Estimates for ideal, clean interfaces

Compound  Functional  Remark  Result
MoC (10-11) [P-6m2]/BaSrTi2O6 (100) [I4mm] [perovskite (110)]  surrogate r2SCAN+rVV10  this method failed a lab check: work of separation  ideal work of separation (W_sep) 2.2 J m-2
I4/mcm V5Si3(101) on Fm-3m ScB12(111)  surrogate r2SCAN+rVV10  -  ideal work of separation (W_sep) 5.1 J m-2
Cmcm NiB(110) on Pnma NiSi(011)  surrogate r2SCAN+rVV10  -  ideal work of separation (W_sep) 3 J m-2
RuAl (110) on top of corundum-type In2O3 (11−20)  surrogate r2SCAN+rVV10  this method failed a lab check: a work of adhesion's change between two substrates  separation work 2.5 J m-2